Learned estimates of DFT results for possibly hypothetical materials (not calculations):

According to ML-RPBE, ZnBeSi2N4(112) surface in I-4 has a RPBE adsorption energy of H of -1.24 eV.
At the ML-RPBE level, a (110) slab of Sn2Co5AlB2 (tin cobalt aluminum boride) in P4/mbm shows a RPBE adsorption energy of O of -0.22 eV.
According to ML-RPBE, a (101) slab of Sc-Hf-Co compound ScHf2Co in Pnma has an energy of adsorption of CO (GGA-RPBE) of -2.84 eV.
At the ML-RPBE level, the (0001) surface of LiPd2Al4 in R-3m shows a RPBE adsorption energy of H of -0.13 eV.
At the ML-RPBE level, a (11-21) slab of Al3Ir3Sn3H2 (aluminum iridium tin hydride) in P-62m shows an energy of adsorption of OH (GGA-RPBE) of -0.85 eV.
At the ML-RPBE level, a (112) slab of BaCdS2 (barium cadmium sulfide) in P-4m2 shows a RPBE adsorption energy of H of 1.15 eV.
At the ML-RPBE level, the (110) surface of FeIn2Te4 in Pmn21 shows an energy of adsorption of CO (GGA-RPBE) of -0.35 eV.
According to an ML model of the study of adsorption in HSE06 (starting from r²SCAN's structures), the (010) surface of V3Sr4 in Cmme has a ΔE_ads(CO) at the HSE06 level of -1.40 eV.
According to ML-RPBE, a (100) slab of Sr3GaN3 (strontium gallium nitride) in P21/c has a RPBE adsorption energy of H of -0.69 eV.
At the ML model of the study of adsorption in HSE06 (starting from r²SCAN+rVV10's structures) level, a (001) slab of EuIn2O4 (europium indium oxide) in Pnma shows a ΔE_ads(CO) at the HSE06 level of -0.46 eV.
At the ML-RPBE level, iron(0001) surface in P63/mmc shows a RPBE adsorption energy of H of -0.61 eV.
According to ML-DFT (r2SCAN), a (011) slab of Li-Nb-Co-Sn compound LiNb2CoSn2 in P-1 has an E_ads of H2O (r2SCAN) of -0.95 eV.
According to ML-DFT (r2SCAN), a (123) slab of La3Au4Ge7 (lanthanum gold germanide) in Immm has a ΔE_O* (r2SCAN) of -0.99 eV.
According to ML-RPBE, MnFeSnP4O15(40-3) surface in C2/m has a RPBE adsorption energy of N of 2.16 eV.
At the ML-RPBE level, a (100) slab of Tb-Zn-Ga compound Tb5Zn4Ga in P4/mmm shows a RPBE adsorption energy of N of -1.56 eV.
At the ML-DFT (r2SCAN) level, a (101) slab of Y-Pd-In compound Y2Pd2In3 in C2/m shows a ΔE_H* (r2SCAN) of -0.47 eV.
At the ML model of the study of adsorption in HSE06 (starting from r²SCAN's structures) level, a (100) slab of OsTe3 (osmium telluride) in Pnnm shows a ΔE_O* (HSE06) of 1.64 eV.
According to ML-DFT (r2SCAN), the (01-12) surface of Hf2MgFe9 in R-3m has an E_ads of CO (r2SCAN) of -2.52 eV.
According to ML-RPBE, a (001) slab of Rh-Cu-In compound Rh4CuIn3 in P4/mmm has a RPBE adsorption energy of H of -0.30 eV.
At the ML-RPBE level, a (0001) slab of Fe2CoGe2 (iron cobalt germanide) in P-6m2 shows a RPBE adsorption energy of N of -0.12 eV.
At the ML model of the study of adsorption in HSE06+D4 (starting from r²SCAN's structures) level, a (112) slab of LaCo2Ge2 (lanthanum cobalt germanide) in I4/mmm shows a H adsorption energy (HSE06+D4) of -0.57 eV.
According to ML-BEEF-vdW, on RPBE's structures, the (10-1) surface of Nb2NiP3 in C2/m has an adsorption energy ΔE_C calculated with the BEEF-vdW functional of 2.72 eV.
At the ML-RPBE level, the (101) surface of LaNi2GeAs in P4/nmm shows a RPBE adsorption energy of S of -1.83 eV.
At the ML-RPBE level, the (112) surface of BaNiN in P42/mmc shows an energy of adsorption of NH3 (GGA-RPBE) of -0.63 eV.
At the ML model of the study of adsorption in HSE06 (starting from r²SCAN's structures) level, a (10-11) slab of Rh-Ga compound RhGa in P63/mmc shows a ΔE_ads(H2O) at the HSE06 level of -0.38 eV.
At the ML-RPBE level, the (121) surface of Sr6PbSnO2 in Cmcm shows a RPBE adsorption energy of H of -0.46 eV.
According to ML-RPBE, Au2ZnGeS4(010) surface in Pmn21 has a RPBE adsorption energy of S of 1.16 eV.
At the ML model of the study of adsorption in HSE06 (starting from r²SCAN+rVV10's structures) level, a (121) slab of Hf-Mg-In-Re compound Hf2Mg2InRe in Imma shows a ΔE_ads(CO) at the HSE06 level of -2.58 eV.
At the ML model of the study of adsorption in HSE06+D4 (starting from r²SCAN+rVV10's structures) level, ZnHg3B6Ir8Pd16(001) surface in Pmmm shows a S adsorption energy (HSE06+D4) of -0.93 eV.
According to ML-DFT (r2SCAN), a (0001) slab of Sr3TiV2O9 (strontium titanium vanadium oxide) in P-3m1 has a ΔE_N* (r2SCAN) of 1.12 eV.
According to ML-RPBE, a (211) slab of Ir2B (iridium boride) in I4/mcm has a RPBE adsorption energy of H of -0.40 eV.
According to ML-RPBE, the (001) surface of DyPd6Ir6 in Immm has an energy of adsorption of OH (GGA-RPBE) of -0.40 eV.